Machine-learning estimates for real and hypothetical materials (not simulated directly)

According to ML-r2SCAN+rVV10, C15H14N4S (P-1) has a hole effective mass m<sub>h</sub>* of 9.3 m_0.
At the ML-r2SCAN level, K3NaHf2O6 (C2/m) shows a hole effective mass m<sub>h</sub>* of 3.7 m_0.
According to ML-r2SCAN+rVV10, Cu<sub>2</sub>O<sub>4</sub>NF (Fdd2) has a hole effective mass m<sub>h</sub>* of 7.7 m_0.
At the ML-r2SCAN level, CaTi<sub>4</sub>V<sub>6</sub>O<sub>24</sub> (P4/mbm) shows a hole effective mass m<sub>h</sub>* of 5.0 m_0.
According to ML-r2SCAN+rVV10, S14H11BrO3 (P21) has a hole effective mass m<sub>h</sub>* of 8.4 m_0.
At the ML-r2SCAN+rVV10 level, YLaSrSe<sub>4</sub> (P-1) shows a hole effective mass m<sub>h</sub>* of 0.84 m_0.
At the ML-r2SCAN+U+rVV10 level, TlMo2O2F7 (Pmmn) shows a hole effective mass m<sub>h</sub>* of 5.9 m_0.
According to ML-r2SCAN+U, Sn<sub>3</sub>MnK<sub>2</sub>O<sub>8</sub> (R3m) has a hole effective mass m<sub>h</sub>* of 5.6 m_0.
According to ML-r2SCAN+rVV10, C<sub>16</sub>H<sub>12</sub>O<sub>2</sub>Ti (P-1) has a hole effective mass m<sub>h</sub>* of 10.3 m_0.
At the ML-r2SCAN level, Y4As2S3 (Cm) shows a hole effective mass m<sub>h</sub>* of 0.47 m_0.
According to ML-r2SCAN+rVV10, TaSnGaO<sub>6</sub> (P312) has a hole effective mass m<sub>h</sub>* of 2.61 m_0.
According to ML-r2SCAN+U+rVV10, UCs<sub>4</sub>Br<sub>7</sub> (C2/m) has a hole effective mass m<sub>h</sub>* of 32.2 m_0.